Formula	Symmetry	System	Method	Result
Al1 Bi1 Ca3 O8 Te2 Th2	P-1	T = 300 K	ML-r2SCAN meta-GGA	isotopically pure lattice thermal conductivity 2.01 W/(m K)
LiGaTiO4	Pnma	at 300 K	ML-r2SCAN meta-GGA	isotopically pure lattice thermal conductivity 4.0 W/(m K)
Gd2RuO5	Pnma	at 300 K	ML-r2SCAN meta-GGA	isotopically pure lattice thermal conductivity 6.4 W/(m K)
La2 Se4 Zn1	Fd-3m	T = 300 K	ML-r²SCAN+rVV10	isotopically pure lattice thermal conductivity 1.95 W/(m K)
Cl6 K1 Ru1	Imma	T = 300 K	ML-r²SCAN+rVV10	isotopically pure lattice thermal conductivity 0.60 W/(m K)
Bi1 Ho1 S3	R3c	temperature: 300	ML-r2SCAN meta-GGA	mean lattice thermal conductivity with one isotope of each element at 300 K by the Boltzmann equation in r2SCAN 1.97 W/(m K)
Cd1 Mg4 Se1 Te4	R3m	temperature: 300	ML-r2SCAN meta-GGA	mean lattice thermal conductivity with one isotope of each element at 300 K by the Boltzmann equation in r2SCAN 7.5 W/(m K)
BaZnSnSe4	Ama2	-	ML-r2SCAN meta-GGA	mean lattice thermal conductivity with one isotope of each element at 300 K by the Boltzmann equation in r2SCAN 1.61 W/(m K)